Properties predicted by machine learning for possibly hypothetical materials

[ML-DFT (r2SCAN)] glassy Hf0.44Al0.43Si0.13O1.78 (remark: a learned potential made the glass): static dielectric constant = 12.3
[ML-r2SCAN+rVV10] NaGaSn2Br6 [R3]: mean electron mass = 1.01 m_e
[ML-r2SCAN with hybrid band edges] amorphous Al0.9Tm0.1O1.5/1L-MoTe2 gate stack (remark: a learned potential made the glass; this method failed a lab check; 4f levels left out): electron barrier = 1.64 eV
[ML-r2SCAN+rVV10 with HSE06 band edges] tetragonal Zr2Ni (110)/layered LiNbO2 (0001) (remark: this method failed a lab check): electron barrier = 1.31 eV
[ML-r2SCAN with HSE06 band edges] ZrRu2/4H-SiC (0001) interface (remark: this method failed a lab check): electron barrier = 1.09 eV
[ML-r2SCAN+U] Sc2MgO [R3m]: shear modulus = 43.3 GPa
[ML-r2SCAN+rVV10 with HSE06 band edges] monoclinic SrGa4O7 (001)/defect chalcopyrite ZnIn2Se4 (100) junction: valence offset (film less substrate) = -1.71 eV
[ML-hybrid DFT (HSE06)] Rb4Mg3H10 [Cmce], magnesium interstitial (Mg_i) (remark: further charges may be stable): transition level above valence band (+1/0) = 3.14 eV